Values estimated by a neural network

Crystal  Symmetry  System  Method  Remark  Result
AlAs0.375Sb0.625/Al0.875Ga0.125Sb on InP(110)  -  -  ML-HSE06+SOC  this method failed a lab check  ΔE_c (Al0.875Ga0.125Sb relative to AlAs0.375Sb0.625) -0.1 eV
Zr3Mo on amorphous Al2O3 with 4.5 O/nm² between them  -  -  ML-r2SCAN  a learned potential made the glass; this method failed a lab check  EWF 3.6 eV
monoclinic Dy1 Na1 O8 S2  P21/m  -  ML-r2SCAN  -  total (electronic + ionic) dielectric constant 7
monoclinic Li2O2 (lithium peroxide)  C2/m  N_O defect  ML-r2SCAN with HSE06 band edges  further charges may be stable  (0/-1) charge transition level above the VBM 3.8 eV
trigonal Li1 Sb1 Se2(11-22) slab  P312  from the bulk band edges  ML-r2SCAN  -  VBM depth below vacuum 4.8 eV
largely disordered NiTa/amorphous ZrO2 interface, interfacial oxygen 2 nm⁻²  -  -  ML-r2SCAN  a learned potential made the glass  unrelaxed W_ad 3.8 J m-2
orthorhombic Ge1 Hf2 O7 Si2 Sr1  Fdd2  -  ML-r2SCAN  -  m_e* 0.9 mₑ
crystalline Mo3NbN4/amorphous HfSiO4 interface, interfacial oxygen 4.5 nm⁻²  -  -  ML-r2SCAN  a learned potential made the glass; this method failed a lab check  EWF 5.3 eV
orthorhombic Ba1 F22 Ru2 Xe5  Fmmm  -  ML-r2SCAN+U  -  formation energy per atom -1.6 eV/atom
Nb3Rh3Pt2  Pmmm  -  ML-r2SCAN  -  formation energy per atom -0.6 eV/atom
cubic F23 Fe3 K1 Rb4 Zr3  Fm-3m  -  ML-r2SCAN  -  m_e* 18 mₑ
monoclinic O7 Sc4 Sr1  C2/c  -  ML-HSE06 with spin-orbit coupling where it matters, over all directions  -  m_e* 1.1 mₑ
TlGaO3  P63/mmc  -  ML-HSE06  -  predicted energy band gap 1.8 eV
monoclinic Mn3 Te4  C2/m  -  ML-HSE06  -  predicted energy band gap 0.0 eV
rhombohedral O7 P1 Pd2 Sn1 Ti1(0001) slab  R-3  -  ML-r2SCAN+U  -  surface energy γ 0.6 J m-2
orthorhombic Ca1 Li1 N1  Pnma  -  ML-r2SCAN  -  G 42 GPa
Co2FeAl(100) [Fm-3m] covered by Pt2Te3(0001) [R-3m]  -  -  ML-r2SCAN+rVV10  this method failed a lab check  interface separation energy 2.1 J m-2
SrHfxSn1−xO3 (x = 0.25)/KTaO3 heterojunction, strained to LaScO3 (001)  -  -  an ML model of a dielectric-dependent hybrid+SOC  this method failed a lab check  ΔE_v (SrHf0.25Sn0.75O3 relative to KTaO3) -0.5 eV
largely disordered PtHf/amorphous ZrO2 interface, interfacial oxygen 7 nm⁻²  -  -  ML-r2SCAN  a learned potential made the glass; this method failed a lab check  EWF 3.8 eV
face-centered cubic platinum  -  dilute Al solute  ML-r2SCAN  -  solution energy relative to the elemental solute -3.0 eV
amorphous Zn45Sn41Cr14 oxide  -  -  ML-r2SCAN+rVV10  a learned potential made the glass  Young modulus 109 GPa
Be on CdSe(0001)  -  -  ML-r2SCAN  -  interfacial energy γ 1.3 J m-2
Mo2Mg3Ge  P4332  (221) surface  ML-r2SCAN  -  surface energy γ 1.5 J m-2
orthorhombic Ba5 Cu6 In11(010) slab  Cmmm  -  ML-r2SCAN  -  vacuum work function 2.8 eV